Values estimated by a neural network:

* monoclinic Y4Al2O9, point defect Mg_{Y}, in the growth that favours it most: ML-r²SCAN with HSE06 band edges (remark: further charges may be stable) midgap formation energy 0.69 eV
* Zr6Nb4Hg2P3C5(0001) in P-3m1, no. 164: ML-r2SCAN workfunction 4.55 eV
* SrHfO3/BiScO3 heterojunction (substrate: KTaO3(001)): an ML model of a dielectric-dependent hybrid+SOC (remark: this method failed a lab check) valence band offset Ev(first layer) − Ev(second layer) -1.35 eV
* amorphous Ge68Sr32 oxide: ML-r2SCAN (remark: a learned potential made the glass) formation energy per atom (ΔEf) -2.41 eV atom⁻¹
* BaAs in Fm-3m: ML-r2SCAN shear modulus 11.2 GPa
* Zn6Bi3As in R-3, no. 148: ML-HSE06 estimated bandgap 0.00 eV
* NbNi9Ge3AsO8 in P-1, no. 2, Ni vacancy (V_{Ni}) diffusion, ion charge: 2, path: the easiest: ML-r²SCAN on a learned potential's paths migration energy ΔEm 1.08 eV
* MoNi3/Si(100) metal-semiconductor junction: ML-r²SCAN with HSE06 band edges (remark: this method failed a lab check) electron barrier height 0.55 eV
* ScAlN2(010) [wurtzite (10-10)]/PbS(100) heterojunction: ML-r²SCAN+rVV10 with HSE06 band edges valence band offset Ev(film) − Ev(substrate) -1.33 eV
* amorphous Zr68Ca32 oxide: ML-r²SCAN+rVV10 (remark: a learned potential made the glass) formation energy per atom (E_form) -3.57 eV atom⁻¹
* RuAl2(001)/Si(111) heterojunction, fit 3: ML-r²SCAN+rVV10 with HSE06 band edges valence band offset Ev(film) − Ev(substrate) 0.74 eV
* AcHf2Ta3O13 in P222_1, no. 17: ML-r²SCANh estimated bandgap 4.95 eV